Estimates, from a fitted model

For each compound: ML-estimated modulus of compression [GPa]; ML-estimated coefficient of thermal conductivity [W/(m K)]; ML-estimated Young's modulus [GPa]; ML-estimated shear modulus μ [gigapascals]
P2Pd0.9Au0.1 is 126 7.4 158 60
Sc0.77Zr0.23F3.1 (Pm-3m) is 70 6.4 115 44
Mn2FeH6 is 79 4.75 138 56
Lu31In20 (I4/mcm) is 65 8.2 79 30
Zn3Co is 118 31.7 147 54
monoclinic nickel bromate (Ni(BrO3)2) (#4) is 30.3 2.86 51 20
PtGa6 is 91 23.9 110 40
FeRh4 is 238 45.7 318 120
MoSn12 is 56 12.5 65 24
B13Ge2 (R-3m) is 142 31.9 247 100
In6S5Br2 is 34.8 0.97 43.4 17
Co3P is 196 3.55 205 74
tetragonal HoSbO4 (#88) is 161 5.3 171 67
GdNi0.6768Au0.0432Bi1.91 (P4/nmm) is 71 9.4 74 29
cubic Cd0.75Hg0.25In2S4 (#227) is 77 2.23 63 23
Al0.92Ga0.08N is 207 31.8 309 130